Estimated by a model fitted to DFT

| compound | symmetry | case | functional | remark | result |
|---|---|---|---|---|---|
| monoclinic Ga2O3 | - | (Cl_{i} + Hf_{Ga}) complex | ML-HSE | shallow levels aren't counted | E(+/0) - E_VBM 2.98 eV |
| AlN | - | complex of vanadium at an interstitial site and Ga replacing Al | ML-HSE | shallow levels aren't counted | E(2+/+) - E_VBM 2.73 eV |
| GaSb | - | (Zn_{Ga} + Cl_{Sb}) complex | ML-predicted HSE | shallow levels aren't counted | E(+/-) - E_VBM 0.63 eV |
| GaN | - | (Be_{i} + Ta_{Ga}) complex | ML-estimated HSE | shallow levels aren't counted | E(4+/2+) - E_VBM 1.64 eV |
| α-quartz GeO2 | - | (P_{Ge} + As_{O}) complex | ML-estimated HSE | shallow levels aren't counted | E(2+/+) - E_VBM 1.67 eV |
| zinc-blende SiGe | F-43m | B on Ge's site next to Se on Ge's site, an ordered alloy | estimated HSE | shallow levels aren't counted | E(0/-) - E_VBM 1 eV |
| sinoite (Si2N2O) | - | (C_{i} + P_{Si}) complex | ML-predicted HSE | shallow levels aren't counted | E(2+/+) - E_VBM 1.13 eV |
| monoclinic HfO2 | - | (Cr_{i} + Ca_{Hf}) complex | ML-estimated HSE | shallow levels aren't counted | E(2-/3-) - E_VBM 5.36 eV |
| hexagonal La2O3 | - | (Y_{La} + C_{La}) complex | ML-predicted HSE | shallow levels aren't counted | E(+/3-) - E_VBM 4.05 eV |
| GaAs | - | (In_{Ga} + F_{As}) complex | ML-predicted HSE | shallow levels aren't counted | E(2+/0) - E_VBM 0.6 eV |
| rhombohedral perovskite LaAlO3 | - | (W_{Al} + Nb_{La}) complex | surrogate HSE | shallow levels aren't counted | E(0/-) - E_VBM 4.76 eV |
| Si | - | (Cu_{i} + As_{Si}) complex | ML-HSE | shallow levels aren't counted | E(2+/+) - E_VBM 0.57 eV |